Estimates, from a fitted model

CsAl6Se8I3 is associated with an ML-estimated atomic volume of 31.6 Å³.
Sr3In1.6Sc0.4Cu2S2O5 is associated with an ML-estimated E_g of 2.78 eV.
SrIn2Ag2 (I4/mmm, tetragonal) is associated with an ML-estimated lattice constant c of 11.23 Å.
YP2Ru3 (P6/mmm) is associated with an ML-estimated lattice constant c of 3.620 Å.